Machine-learning estimates, not calculations

Y3TaO7 (110) deposited on Cu2CdGeS4 (010) by surrogate r²SCAN+rVV10 -> W_sep 1.02 J/m²
YZn (110) deposited on SiO2 (001) (I-42d) by surrogate r²SCAN+rVV10 (remark: this method failed a lab check: work of separation) -> W_sep 2.66 J/m²
P63mc CdS(10-10) on I4/mcm AgAuF4(112) by surrogate r²SCAN+rVV10 -> W_sep 0.9 J/m²
LaCu2 (0001) deposited on Rb2Se (111) by surrogate r²SCAN+rVV10 (remark: this method failed a lab check: work of separation) -> W_sep 0.45 J/m²
Sc3InN (100) deposited on CoSi (110) by surrogate r²SCAN+rVV10 -> W_sep 3.17 J/m²
HfN (100) deposited on LaS (100) by surrogate r²SCAN+rVV10 -> W_sep 1.09 J/m²
TiSe2 (0001) deposited on LiI (111) by surrogate r²SCAN+rVV10 (remark: this method failed a lab check: work of separation) -> W_sep 0.28 J/m²
VIr3 (110) deposited on Ge2ON2 (110) by surrogate r²SCAN+rVV10 (remark: this method failed a lab check: work of separation) -> W_sep 2.74 J/m²
P42/mnm TaO2(100) on Pm-3n Nb3Ge(110) by surrogate r²SCAN+rVV10 -> W_sep 2.3 J/m²
RbHoSe2 (0001) deposited on NdBO3 (101) by surrogate r²SCAN+rVV10 -> W_sep 0.29 J/m²
ThOS (001) deposited on Sb2S3 (101) by surrogate r²SCAN+rVV10 -> W_sep 0.54 J/m²
Be (0001)/ZrO2 (001) (baddeleyite type) stack by surrogate r²SCAN+rVV10 (remark: this method failed a lab check: a work of adhesion's change between two substrates) -> W_sep 1.56 J/m²
I4/mmm HfH2(112) on F-43m AlP(110) by surrogate r²SCAN+rVV10 (remark: this method failed a lab check: work of separation) -> W_sep 1.62 J/m²
Rh2P (100) deposited on CuSbS2 (001) by surrogate r²SCAN+rVV10 (remark: this method failed a lab check: work of separation) -> W_sep 2.98 J/m²
tetragonal YSi2 (001) deposited on IrO2 (101) by surrogate r²SCAN+rVV10 -> W_sep 3.93 J/m²
ScRh3 (100) deposited on Cu2CdSiTe4 (001) by surrogate r²SCAN+rVV10 (remark: this method failed a lab check: work of separation) -> W_sep 2.4 J/m²
Ima2 Sr2In2O5(100) on R3m GeTe(11-20) by surrogate r²SCAN+rVV10 -> W_sep 1.77 J/m²
AlGaN2 (100) [wurtzite (11-20)] deposited on HfO2 (010) (Pbca) by surrogate r²SCAN+rVV10 -> W_sep 4.82 J/m²
ThRh3 (111) deposited on Li (111) by surrogate r²SCAN+rVV10 -> W_sep 2.2 J/m²
Ta (110)/CrB-structured VB (101) stack by surrogate r²SCAN+rVV10 (remark: this method has passed no lab check, and failed one on pairs that react) -> W_sep 5.08 J/m²
ZrRu (111) deposited on orthorhombic BaTiO3 (010) by surrogate r²SCAN+rVV10 (remark: this method failed a lab check: work of separation) -> W_sep 2.12 J/m²
Ti5Si3 (10-11) deposited on Ta2C (01-11) by surrogate r²SCAN+rVV10 -> W_sep 3.79 J/m²
AlTi4N3 (0001) deposited on ZrTe5 (010) by surrogate r²SCAN+rVV10 -> W_sep 2.12 J/m²
Cu (100) deposited on Nb5N6 (0001) by surrogate r²SCAN+rVV10 -> W_sep 2.23 J/m²